Surrogate-model predictions

- Ta₃Al₂C(100) on top of ZrSiSe(001): surrogate r2SCAN+rVV10 ideal work of separation 1.64 J/m2
- cubic TaN(100) on top of GeAsSe(001): surrogate r2SCAN+rVV10 (remark: this method failed a lab check: work of separation) ideal work of separation 1.06 J/m2
- Co₂FeAl(111) on top of K₂SnCl₆(111): surrogate r2SCAN+rVV10 (remark: this method failed a lab check: work of separation) ideal work of separation 1.27 J/m2
- Sm(0001) on top of CdCN₂(011̄2): surrogate r2SCAN+rVV10 (remark: this method failed a lab check: work of separation) ideal work of separation 1.78 J/m2
- Cu₃Al(001) on top of rhombohedral Al₂O₃(112̄3): surrogate r2SCAN+rVV10 (remark: this method failed a lab check: work of separation) ideal work of separation 1.78 J/m2
- Ta(110) on top of Au(110): surrogate r2SCAN+rVV10 ideal work of separation 4.26 J/m2
- Li(111) on top of hexagonal MoS₂(0001): surrogate r2SCAN+rVV10 (remark: this method failed a lab check: work of separation) ideal work of separation 1.23 J/m2
- Tm(101̄0) on top of GdNbO₄(110): surrogate r2SCAN+rVV10 (remark: this method failed a lab check: work of separation) ideal work of separation 2.07 J/m2